Machine-learning estimates, not calculations

With estimated HSE06, we obtain for a complex of a single F atom replacing Se and Hf occupying one Zn site at nearest-neighbour separation in zinc-blende ZnSe in F-43m a binding energy associated with F_Se(+1) + Hf_Zn(0) → F_Se–Hf_Zn(+1) of 1.15 eV. Calculations on a Cu atom occupying a Mg site paired with a F atom at an interstitial site in rock-salt MgO with estimated HSE06 (remark: shallow levels aren't counted) yield a thermodynamic charge transition level (+2/+1) from the valence band of 0.17 eV. With surrogate r2SCAN, we obtain for Br migration by the interstitial mechanism in GaP in F-43m (zinc-blende, charge +1) a migration barrier of 1.2 eV. With ML-predicted HSE06, we obtain for an extra O atom between lattice sites and the Hf monovacancy on neighbouring sites in Hf0.5Zr0.5O2 in hafnia's polar orthorhombic form, with Hf and Zr in alternate (001) planes (remark: shallow levels aren't counted) a (+2/0) level measured from the valence band maximum of 1.05 eV. Calculations on the +2 state of substitutional S on the O sublattice diffusing with a O vacancy in tetragonal ZrO2 with surrogate r2SCAN yield a long-range migration barrier of 1.53 eV. With ML-HSE06, we obtain for interstitial Cu next to interstitial F in quartz (SiO2) in P3221 a binding energy in the neutral charge state of 5.87 eV. Calculations on substitutional P on the O sublattice next to a Mn atom at an interstitial site in cubic Y2O3 in Ia-3 with surrogate HSE06 yield a binding energy (positive if they attract) (P_O(0) + Mn_i(+2) → P_O–Mn_i(+2)) of 1.42 eV. Calculations on a complex of substitutional Ca on the Sn site and La on the Sn sublattice at nearest-neighbour separation in rutile SnO2 with estimated HSE06 yield a binding energy at E_F = the valence band's top of 1.23 eV.